Machine-learning estimates, not calculations

Sulfur on the silicon site paired with an antimony atom occupying a silicon site in zinc-blende SiGe (an ordered alloy) was studied in ML-estimated HSE06 (remark: shallow levels aren't counted), where its +1/0 thermodynamic level below the CBM equals 0.05 eV.
The S monovacancy immediately neighbouring the Hf-on-W substitution in bulk 2H-WS2 was studied in ML-estimated HSE06 (remark: shallow levels aren't counted), where its CBM-referenced depth of ε(0/-1) equals 1.38 eV.
Within ML-predicted HSE06, N replacing a Ga atom beside substitutional Mn on the Ga sublattice in wurtzite GaN (remark: shallow levels aren't counted) is found to have a -1/-2 transition level relative to the CBM (downward) of 0.17 eV.
Within ML-predicted HSE06, the B-on-Hf substitution as a nearest neighbour of C on the O sublattice in polar orthorhombic HfO2 (remark: shallow levels aren't counted) is found to have a transition level below conduction band (+3/+1) of 2.72 eV.
Within surrogate HSE06, a complex of substitutional Y on the Si sublattice and a Li_i interstitial in alpha-quartz SiO2 [P3221] (remark: shallow levels aren't counted) is found to have a distance of the +2/+1 level below the conduction band of 7.61 eV.
One Cl atom in an interstitial position directly beside Si substituting for O in anatase TiO2 was studied in ML-estimated HSE06 (remark: shallow levels aren't counted), where its CBM-referenced depth of ε(+4/+3) equals 0.92 eV.
Within ML-estimated HSE06, Li on the Al site beside C substituting for Al in α-Al2O3 (remark: shallow levels aren't counted) is found to have a -1/-2 thermodynamic level below the CBM of 2.33 eV.
The La_Zr-Zn_Zr complex in HfZrO4 [Pc] (an ordered alloy) was studied in ML-predicted HSE06 (remark: shallow levels aren't counted), where its CBM-referenced depth of ε(+1/0) equals 5.03 eV.
Within ML-HSE06, substitutional Ge on the Ce site as a nearest neighbour of Cl at a site normally held by O in ceria (CeO2) (remark: shallow levels aren't counted) is found to have a transition level below conduction band (+3/+1) of 2.88 eV.
Within surrogate HSE06, Hf replacing an Y atom next to Mg replacing an Y atom in cubic Y2O3 [Ia-3] (remark: shallow levels aren't counted) is found to have a transition level below conduction band (+1/0) of 4.94 eV.
Hafnium on the silicon site paired with the silicon vacancy in β-Si3N4 was studied in ML-estimated HSE06 (remark: shallow levels aren't counted), where its transition level below conduction band (-2/-3) equals 2.66 eV.
Within ML-HSE06, Ca on La's site next to Zr on La's site in A-type La2O3 (remark: shallow levels aren't counted) is found to have a transition level below conduction band (0/-2) of 0.44 eV.